Estimates, from a fitted model

Columns: ML-estimated fundamental band gap [eV]; ML-estimated heat conductivity [W/(cm K)]; ML-estimated hardness [GPa]; ML-estimated modulus of compression [GPa]
Tb2GaTe4Cl 1.12 0.009 2.0 43.9
Sn0.5Ge0.5C 2.16 0.73 17 161
InGaCuS3.3Se0.2 1.90 0.022 3.3 62
Pb0.5Sn0.5Se 0.23 0.010 0.53 48.2
Na2Ge(BS3)2 (P-3) 3.04 0.017 2.2 20.4
Sr0.8Ba0.2Au2S4 1.45 0.008 1.7 41.2
Ag2Pd7P4I6 1.54 0.024 2.2 39.7
Sb2Se1.2S1.8 1.39 0.011 0.76 27.9
MgSi0.6Te0.4O3 5.18 0.026 7.0 90
Tl2HgGe0.1Sn0.9Te4 0.49 0.0037 0.8 22.2
Cr5AgO8 2.62 0.056 13 189
Tl3PS3 2.02 0.0045 0.50 21.0
Ba1.5Ta2Tl1.5Se9 1.43 0.0051 1.6 24.6
Rb0.1Cs0.9F 9.55 0.0063 0.49 25.2
La2Fe2Te2O3 (I4/mmm) 1.43 0.025 4.2 71
B3SbO7 4.96 0.066 8 70
Au6PSe5Cl 1.55 0.0044 1.1 37.5
BaCaPdO3 1.45 0.026 6.3 102
K3InBi3SbTe10 0.55 0.0042 0.71 23.2
Y2MgMnO6 2.47 0.031 11 171
SnS0.88Se0.12 1.07 0.010 0.72 35.4
Rb0.04Tl1.96Hg3Te4 0.94 0.0037 0.62 23.4
TiAg7S5I 1.31 0.0025 1.0 47.9
Zn4.8Mg1.2As 1.00 0.18 3.1 62